Estimated by a model fitted to DFT

monoclinic HfO2, substitutional phosphorus on the oxygen site adjacent to substitutional silicon on the hafnium site (P(O)–Si(Hf)) / surrogate HSE06 / binding energy (P(O)′ + Si(Hf)′′ -> (P(O)-Si(Hf))′′′, isolated defects minus complex) 0.36 eV
3C-SiC [F-43m, No. 216], substitutional sulfur on the carbon site adjacent to an iron interstitial defect (S(C)–Fe(i)) / ML-HSE06 / binding energy (S(C)^•• + Fe(i)^• -> (S(C)-Fe(i))^•••, isolated defects minus complex) -1.28 eV
alpha-quartz SiO2 [P3221], Ag on Si's site next to B on Si's site / ML-estimated HSE06 / binding energy (Ag(Si)^• + B(Si)^× -> (Ag(Si)-B(Si))^•, isolated defects minus complex) 1.37 eV
Si, germanium on a lattice site adjacent to the vacancy (Ge(Si)–v(Si)) / surrogate HSE06 (remark: shallow levels aren't counted) / ε(-/2-) − Ev 1.04 eV